Co4NiIr3 [C2/m] was studied in ML-r2SCAN, where its resistivity times mean free path equals 8 ×10⁻¹⁶ Ω m².
Y2Co3Al [P63/mmc] was studied in ML-r2SCAN, where its resistivity times mean free path equals 22 ×10⁻¹⁶ Ω m².
Sc2Zn3Ga2Fe2Ni [P3m1] was studied in ML-r2SCAN, where its resistivity times mean free path equals 23 ×10⁻¹⁶ Ω m².
Within ML-r2SCAN, PrZnSn [I4/mmm] is found to have a resistivity times mean free path of 30 ×10⁻¹⁶ Ω m².
MgPdCuIn [F-43m] was studied in ML-r2SCAN, where its resistivity times mean free path equals 9 ×10⁻¹⁶ Ω m².
Within ML-r2SCAN, Sr₂CaGa [P4mm] is found to have a resistivity times mean free path of 31 ×10⁻¹⁶ Ω m².
Within ML-r2SCAN, Al₄Ga₁₃Co₂Pt₆ [R3m] is found to have a resistivity times mean free path of 17 ×10⁻¹⁶ Ω m².
Sc₂NiIn [P6/m] was studied in ML-r2SCAN, where its resistivity times mean free path equals 19 ×10⁻¹⁶ Ω m².
Sm₃Sn₂Ge₂ [Cmcm] was studied in ML-r2SCAN, where its resistivity times mean free path equals 30 ×10⁻¹⁶ Ω m².
Within ML-r2SCAN, Ta₈Ti₉Mo₂₁Ir₁₄ [Immm] is found to have a resistivity times mean free path of 18 ×10⁻¹⁶ Ω m².
Mn24Ga2Fe3 [P-6] was studied in ML-r2SCAN, where its resistivity times mean free path equals 24 ×10⁻¹⁶ Ω m².
Zr₃Ta₂MnPd₆Au₃ [I4/mmm] was studied in ML-r2SCAN, where its resistivity times mean free path equals 18 ×10⁻¹⁶ Ω m².
Sb₂ZnC [P6₃/mmc] was studied in ML-r2SCAN, where its resistivity times mean free path equals 15 ×10⁻¹⁶ Ω m².
Within ML-r2SCAN, BaAg₃GaAl [Cmcm] is found to have a resistivity times mean free path of 20 ×10⁻¹⁶ Ω m².
BaInSn₄ [F-43m] was studied in ML-r2SCAN, where its resistivity times mean free path equals 22 ×10⁻¹⁶ Ω m².
Pb₂SrBiO₆ [Fm-3m] was studied in ML-r2SCAN, where its resistivity times mean free path equals 30 ×10⁻¹⁶ Ω m².
Zr₂GaFe₉Ni₄ [I4mm] was studied in ML-r2SCAN, where its resistivity times mean free path equals 19 ×10⁻¹⁶ Ω m².
Within ML-r2SCAN, Mg₈Rh₂Pt [C2/m] is found to have a resistivity times mean free path of 15 ×10⁻¹⁶ Ω m².
SrCa₁₄Zn [Amm2] was studied in ML-r2SCAN, where its resistivity times mean free path equals 30 ×10⁻¹⁶ Ω m².
La₅CuIn₄ [P4/mmm] was studied in ML-r2SCAN, where its resistivity times mean free path equals 22 ×10⁻¹⁶ Ω m².
ScNbCu₆ [P4/mmm] was studied in ML-r2SCAN, where its resistivity times mean free path equals 14 ×10⁻¹⁶ Ω m².
Within ML-r2SCAN, MoSi₃ [Cmcm] is found to have a resistivity times mean free path of 52 ×10⁻¹⁶ Ω m².
Within ML-r2SCAN, LaPt8Cu4 [I4/mmm] is found to have a resistivity times mean free path of 16 ×10⁻¹⁶ Ω m².
Within ML-r2SCAN, Nb₃Fe₈Al [C222] is found to have a resistivity times mean free path of 18 ×10⁻¹⁶ Ω m².